Surrogate-model predictions for known or invented materials (not calculations):

We ran ML-r2SCAN+rVV10 with HSE06 band edges on P3121 GaPO4(0001) on Fd-3m CoAl2O4(100) and found that its ΔE$_{v}$ (GaPO$_{4}$ relative to CoAl$_{2}$O$_{4}$) is -2.16 eV.
We ran ML-r2SCAN+rVV10 on Cl$_{4}$HK$_{5}$ (R$\bar{3}$m) and found that its hole effective mass is 11.8 m0.
We ran ML-r²SCAN on BLuPd$_{2}$ (P6$_{2}$22) and found that its estimated E$_{g}$ is 0.00 eV.
We ran an ML model of a dielectric-dependent hybrid + spin-orbit coupling on the junction between AgTaO$_{3}$ and KTaO$_{3}$ (substrate: PbHfO$_{3}$(001)) (remark: this method failed a lab check) and found that its ΔE$_{v}$ (AgTaO$_{3}$ relative to KTaO$_{3}$) is 0.45 eV.
We ran ML-r2SCAN+rVV10 on a-WO$_{3}$–Li$_{2}$O–P$_{2}$O$_{5}$ (86.4 mol% WO$_{3}$, 7.4 mol% Li$_{2}$O, 6.2 mol% P$_{2}$O$_{5}$) (remark: a learned potential made the glass) and found that its formation energy relative to the pure elements is -2.26 eV/atom.
When Ba$_{3}$Hf$_{2}$O$_{9}$S (I4/mmm) is calculated with ML-r²SCAN, the static dielectric constant is 40.3.
When Al0.5625Ga0.4375N/Mg0.375Zn0.625O on GaN(0001) is calculated with ML-HSE06 + spin-orbit coupling (remark: this method failed a lab check), the ΔE$_{v}$ (Al$_{0.5625}$Ga$_{0.4375}$N relative to Mg$_{0.375}$Zn$_{0.625}$O) is -0.08 eV.
We ran ML-r2SCAN+rVV10 on the cubic K$_{2}$O(111)/mullite-type Bi$_{2}$Al$_{4}$O$_{9}$(001) interface (remark: this method failed a lab check) and found that its work of separation is 0.97 J m⁻².
When AgS$_{2}$Y(112) surface (I$\bar{4}$m2) is calculated with ML-r²SCAN, the IP is 5.22 eV.
We ran ML-r2SCAN+rVV10 on Tl2BaNpS4 (P2/m) and found that its hole effective mass is 0.73 m0.
We ran ML-r2SCAN+rVV10 on ordered BeCd$_{0.875}$Zn$_{0.125}$Sn$_{2}$P$_{4}$ (P$\bar{4}$) and found that its modulus of rigidity (G) is 41.5 GPa.
When Cl$_{2}$S$_{6}$V(011) surface (P$\bar{1}$) (from the bulk band edges) is calculated with ML-r2SCAN+rVV10, the IP is 5.95 eV.
We ran ML-r²SCAN on Au$_{2}$Cs$_{16}$Ga$_{3}$Ge$_{3}$In$_{16}$(11$\bar{2}$0) surface (R$\bar{3}$c) (from the bulk band edges) and found that its IP is 2.24 eV.
We ran ML-r²SCAN on Ge$_{4}$Ir$_{4}$Mg$_{2}$Pm (I4/mmm) and found that its electrical resistivity at 300 K is 34.0 μΩ cm.
When amorphous Fe73Zr16Cu11 is calculated with ML-r²SCAN (remark: a learned potential made the glass; the modulus is about 15% above a fully relaxed glass's), the elastic modulus (E) is 119 GPa.
We ran ML-r2SCAN+U on Ba$_{3}$Cs$_{3}$F$_{24}$Zn$_{5}$ (Cm) and found that its incompressibility is 46.3 GPa.